Approximate values from a learned model for real and hypothetical materials (not simulated directly)

an ML model of a dielectric-dependent hybrid+SOC predicts that the K0.5Ag0.5Ta0.75Nb0.25O3/LaIn0.25Sc0.75O3 heterojunction (substrate: PbHfO3(001)) (remark: this method failed a lab check) has a ΔEc (LaSc0.75In0.25O3 relative to K0.5Ag0.5Ta0.75Nb0.25O3) of 2.82 eV.

an ML model of a dielectric-dependent hybrid+SOC gives the NaTaO3/CaTi0.75Hf0.25O3 heterojunction (substrate: KTaO3(001)) (remark: this method failed a lab check) a ΔEc (CaHf0.25Ti0.75O3 relative to NaTaO3) of -0.06 eV.

an ML model of a dielectric-dependent hybrid+SOC predicts that the β-In0.25Al0.75GaO3/β-Ga1.25Al0.75O3 heterojunction (substrate: β-Al0.5Ga1.5O3(010)) (remark: this method failed a lab check) has a ΔEc (β-Al0.75Ga1.25O3 relative to β-Al0.75In0.25GaO3) of 0.30 eV.

an ML model of a dielectric-dependent hybrid+SOC gives the β-Al0.5In0.25Ga1.25O3/β-AlGaO3 heterojunction (substrate: β-Al0.5Ga1.5O3(−201)) (remark: this method failed a lab check) a ΔEc (β-AlGaO3 relative to β-Al0.5In0.25Ga1.25O3) of 0.60 eV.

an ML model of a dielectric-dependent hybrid+SOC gives the Y0.5La0.5ScO3/Sr0.5Pb0.5Zr0.75Ti0.25O3 heterojunction (substrate: BaHf0.25Ti0.75O3(001)) (remark: this method failed a lab check) a ΔEc (Sr0.5Pb0.5Zr0.75Ti0.25O3 relative to La0.5Y0.5ScO3) of -1.89 eV.

an ML model of a dielectric-dependent hybrid+SOC predicts that the Sr0.5Ca0.5Zr0.75Sn0.25O3/Sr0.5Ba0.5HfO3 heterojunction (substrate: BaSnO3(001)) (remark: this method failed a lab check) has a ΔEc (Ba0.5Sr0.5HfO3 relative to Sr0.5Ca0.5Zr0.75Sn0.25O3) of -0.08 eV.

an ML model of a dielectric-dependent hybrid+SOC gives the KNbO3/SrGeO3 heterojunction (substrate: YLuO3(001)) (remark: this method failed a lab check) a ΔEc (SrGeO3 relative to KNbO3) of -0.67 eV.

an ML model of a dielectric-dependent hybrid+SOC gives KTa0.25Nb0.75O3/SrZr0.5Sn0.5O3 on SrZr0.75Sn0.25O3(001) (remark: this method failed a lab check) a ΔEc (SrZr0.5Sn0.5O3 relative to KTa0.25Nb0.75O3) of 3.03 eV.